Surrogate-model predictions

When a defect pair of a P atom occupying an O lattice site and a Zr atom occupying a Hf lattice site (P(O)–Zr(Hf)) in monoclinic hafnia is calculated with ML-estimated HSE (remark: shallow levels aren't counted), the (7+/5+) level relative to the valence band maximum is 1.17 eV.